# Neural-network predictions for known or invented materials (not simulated directly)

We ran ML-DFT (r2SCAN) on LaAuGa11 (space group C2/m) and found that its ρλ figure of merit along the worst transport axis is 16.1 ×10⁻¹⁶ Ω m².
When Pd(001) bonded to N-terminated TaN(101̄2) (tungsten carbide structure) is calculated with ML-r²SCAN+rVV10 (remark: this method failed a lab check), the work of adhesion W_ad (at most 2γ_metal) is 2.42 J/m^2.
We ran ML-DFT (r2SCAN) on monoclinic Sc₃AlGe₄ (space group Pm) and found that its 633 nm reflectance is 53.0 %.
We ran ML-DFT (r2SCAN) on orthorhombic Er₅Cu₂In₄ (space group Pbam) and found that its universal elastic anisotropy (A_U) is 0.53.